Estimates for ideal, clean interfaces

ML-predicted r2SCAN+rVV10 gives the cubic BaSnO<sub>3</sub>(100)/rhombohedral Ba<sub>2</sub>NF(01-12) interface a work of interfacial separation of 1.95 J/m².

ML-predicted r2SCAN+rVV10 predicts that the hexagonal Li<sub>3</sub>P(0001)/rhombohedral Sb<sub>2</sub>TeSe<sub>2</sub>(0001) interface has a work of interfacial separation of 0.49 J/m².

ML-predicted r2SCAN+rVV10 predicts that the cubic LuRh<sub>2</sub>(110)/tetragonal InGaAs<sub>2</sub>(100) [zincblende (110)] interface (remark: this method failed a lab check: work of separation) has a work of interfacial separation of 2.67 J/m².

ML-predicted r2SCAN+rVV10 predicts that a CuZn(110) coating on Si-terminated RuSi(111) (remark: this method has passed no lab check, and failed one on pairs that react) has a work of separation (WoS) of 2.63 J/m².

ML-predicted r2SCAN+rVV10 gives the orthorhombic YGe(001)/bcc V(111) interface a work of interfacial separation of 2.93 J/m².

ML-predicted r2SCAN+rVV10 predicts that the orthorhombic Ir<sub>2</sub>Si(001)/cubic PbTe(100) interface (remark: this method failed a lab check: work of separation) has a work of interfacial separation of 1.66 J/m².

ML-predicted r2SCAN+rVV10 predicts that the CsCl-type HoHg(110)/ferroelectric orthorhombic HfO<sub>2</sub>(100) interface (remark: this method failed a lab check: work of separation) has a work of interfacial separation of 1.86 J/m².

ML-predicted r2SCAN+rVV10 gives CuAu(101) on ZrC(110) (rock salt structure) (remark: this method has passed no lab check, and failed one on pairs that react) a work of separation (WoS) of 3.49 J/m².